Estimated by a model fitted to DFT

* w-AlN, carbon–potassium complex (Cᵢ–Kᵢ): ML-predicted hybrid DFT (HSE06) association energy (Cᵢ[2−] + Kᵢ[+] → (Cᵢ-Kᵢ)[−], positive = bound) 2.03 eV
* monoclinic ZrO2 (P21/c), F on O's site next to W on Zr's site: ML-hybrid DFT (HSE06) association energy (n-type limit, EF = Ec, positive = bound) 0.39 eV
* α-Ge, substitutional niobium dopant adjacent to vanadium in an interstitial position: ML-predicted hybrid DFT (HSE06) association energy (Nb(Ge)[+] + vanadiumᵢ[0] + e⁻ → (Nb(Ge)-vanadiumᵢ)[0], positive = bound) 1 eV
* wurtzite GaN (P6₃mc, #186), silicon incorporated on the gallium sublattice adjacent to vanadium in an interstitial position: surrogate hybrid DFT (HSE06) association energy (Si(Ga)[+] + vanadiumᵢ[0] → (Si(Ga)-vanadiumᵢ)[+], positive = bound) 0.24 eV
* ferroelectric orthorhombic HfO₂, beryllium–strontium complex (Be(Hf)–Sr(Hf)): ML-predicted hybrid DFT (HSE06) association energy (Be(Hf)[2−] + Sr(Hf)[2−] → (Be(Hf)-Sr(Hf))[4−], positive = bound) -0.05 eV
* GaInO₄Zn (P2/m, #10), magnesium–yttrium complex (Mg(Zn)–Y(In)), ordered mixed crystal: estimated hybrid DFT (HSE06) association energy (neutral defects, positive = bound) 0.02 eV
* 4H-CSi, germanium–tellurium complex (Ge(Si)–Te(Si)): ML-predicted hybrid DFT (HSE06) association energy (Ge(Si)[0] + Te(Si)[2+] → (Ge(Si)-Te(Si))[2+], positive = bound) -0.06 eV
* bixbyite In2O3 (Ia-3), Al on In's site next to interstitial Cr: surrogate hybrid DFT (HSE06) association energy (neutral defects, positive = bound) 0.4 eV
* cubic AsGa, cadmium–copper complex (Cd(Ga)–Cu(Ga)): ML-predicted hybrid DFT (HSE06) association energy (Cd(Ga)[−] + Cu(Ga)[0] + h⁺ → (Cd(Ga)-Cu(Ga))[0], positive = bound) 0.19 eV
* BN (F-43m), Ga on B's site next to interstitial vanadium (V, which isn't a vacancy): ML-predicted hybrid DFT (HSE06) association energy (neutral defects, positive = bound) 1.2 eV
* CaF₂ (Fm-3m, #225), selenium–tantalum complex (Se(F)–Ta(Ca)): surrogate hybrid DFT (HSE06) association energy (Se(F)[3+] + Ta(Ca)[3+] → (Se(F)-Ta(Ca))[6+], positive = bound) -1.81 eV
* cubic BAs (F-43m), interstitial C next to interstitial H: surrogate hybrid DFT (HSE06) association energy (Cᵢ[0] + Hᵢ[+] → (Cᵢ-Hᵢ)[+], positive = bound) 1.85 eV